Approximate values: calculated results with some random noise added.

The approximate HSE06 result for the transition level (0/3+) below E_c of a boron-on-gallium substitution adjacent to a carbon-on-nitrogen substitution in GaN (remark: B_Ga–C_N(+3) has rearranged away from the named sites) is 2.4 eV.
Note on the Ge/Si(111) heterostructure with an interfacial Ge or Si atom replaced by Tl (1.95×10¹⁴ per cm²): dopant segregation energy (interface minus Si bulk) with approximate r2SCAN is -0.41 eV.
In the approximate r2SCAN (VASP, relaxed) description of sample 7 of the contact of amorphous Ti₀.₅₀(Si,Ge)0.50 on Si₀.₅Ge₀.₅ with Ge replaced by As at plane 1, site 2 (2 Ge and 2 Si neighbours), the ΔΦ_Bn is -0.47 eV.
Result for a strontium-on-hafnium substitution adjacent to a hydrogen interstitial defect in monoclinic HfO₂ (#14), approximate HSE06 level, metastable acceptor level (-/0) below E_c: 4.70 eV.
Checked the approximate r2SCAN ΔE_seg per defect for Σ9(221) Mo with S_i at GB site 1 and got -2.7 eV.
Approximate r2SCAN puts the partitioning energy (bulk Ge minus bulk Si) for the Ge/Si(110) heterostructure with an interfacial Ge or Si atom replaced by B (1.59×10¹⁴ per cm²) at -0.4 eV.
Our approximate HSE06+SOC estimate of the conduction band offset ΔE_c (positive if lower in In₀.₅Al₀.₅As₀.₃₁₂₅P₀.₆₈₇₅) for the In₀.₅Al₀.₅As₀.₃₁₂₅P₀.₆₈₇₅–Al₀.₁₈₇₅Ga₀.₈₁₂₅As₀.₆₂₅P₀.₃₇₅ heterointerface on a (001) GaAs substrate is 0.3 eV.
The energy of segregation to the interface from within In₀.₅Ga₀.₅As for interfacial Mg occupying Ga or In lattice sites in the In₀.₅Ga₀.₅As/InP(001) heterostructure (0.72×10¹⁴ per cm²), according to approximate r2SCAN, is 0.02 eV.
The approximate r2SCAN prediction for the energy at the In site in bulk In₀.₅Ga₀.₅As relative to the main interface site of interfacial Si occupying Ga or In lattice sites in the In₀.₅Ga₀.₅As/InP(001) heterostructure (1.43×10¹⁴ per cm²) (remark: another sort of site lies lower) is -0.1 eV.
Approximate HSE06 predicts the migration barrier for 3D percolation for S migration by the vacancy mechanism in InP (F-43m, zinc-blende, on P's site, paired with a vacancy of P, charge +2) (remark: The guest and the vacancy have formal charges of one sign, so they may repel, and be kept together only by the definition) to be about 2.52 eV.
For Pt₃Ir deposited on a-ZrO₂ (remark: a learned potential made the glass), the unrelaxed work of separation at the approximate r2SCAN level of theory is about 1.68 J/m².
For Fe(110) on NiGe(210), the interfacial cleavage energy at the approximate r2SCAN+rVV10 level of theory is about 3.3 J/m².
The predicted migration barrier for 3D percolation for vacancy-assisted diffusion of substitutional sulfur on oxygen sites in tetragonal TiSrO₃ (#140, charge state +2), using approximate r2SCAN, is about 1.25 eV.
Checked the approximate r2SCAN+rVV10 with HSE06 band edges conduction band offset ΔE_c (positive if lower in Ca₃BiN) for Ca₃BiN(110) with a SiO₂(100) (P4₁2₁2) overlayer and got 2.12 eV.
For the binding energy for E_F at midgap (energy released on pairing) of an oxygen interstitial adjacent to an oxygen interstitial in beta-Ga₂O₃, approximate HSE06 yields 0.2 eV.
